Surrogate-model predictions

[estimated r²SCAN+rVV10] Fm-3m Co2FeAl(111) on Pnma YF3(101) (remark: this method failed a lab check: work of separation): work of separation = 0.67 J/m^2
[estimated r²SCAN+rVV10] cesium(100)/PtSb(101̄0): work of separation = 1.16 J/m^2
[estimated r²SCAN+rVV10] P4/nmm Ta2Se(001) on P4/nmm TaMoN(001): work of separation = 0.93 J/m^2
[estimated r²SCAN+rVV10] Ti₃O(0001)/YAg(111): work of separation = 3.13 J/m^2
[estimated r²SCAN+rVV10] tungsten carbide (101̄0)/tantalum nitride (101̄0) [P6̄2m]: work of separation = 4.51 J/m^2
[estimated r²SCAN+rVV10] aluminum(111) on lithium phosphate (010) (lithiophosphate type) (remark: this method failed a lab check: a work of adhesion's change between two substrates): work of separation = 0.51 J/m^2
[estimated r²SCAN+rVV10] Rb₂Se₃(110)/yttrium iodide (0001): work of separation = 0.17 J/m^2
[estimated r²SCAN+rVV10] Cmcm FeAl6(111) on Pm-3m ZrRu(110): work of separation = 3.68 J/m^2
[estimated r²SCAN+rVV10] tantalum diboride (0001)/Ti₆Ge₅(110): work of separation = 4.67 J/m^2
[estimated r²SCAN+rVV10] chromium aluminum carbide (0001)/AuSn(0001): work of separation = 3.28 J/m^2
[estimated r²SCAN+rVV10] niobium tetratelluride (100)/BaMg₂Sb₂(101̄1) (remark: this method failed a lab check: work of separation): work of separation = 0.45 J/m^2
[estimated r²SCAN+rVV10] technetium(0001)/zinc fluoride (100) (remark: this method failed a lab check: work of separation): work of separation = 1.03 J/m^2
[estimated r²SCAN+rVV10] I41md NbAs(001) on P213 RhSi(100): work of separation = 4.65 J/m^2
[estimated r²SCAN+rVV10] P63/mmc Ta4AlC3(0001) on Pnma Sr2Si(010) (remark: this method failed a lab check: work of separation): work of separation = 2.3 J/m^2
[estimated r²SCAN+rVV10] zirconium monotelluride (112̄0)/barium fluoride (111) (remark: this method failed a lab check: work of separation): work of separation = 0.83 J/m^2
[estimated r²SCAN+rVV10] Si₃Ge(112) [diamond structure (110)]/magnesium germanide (110): work of separation = 1.79 J/m^2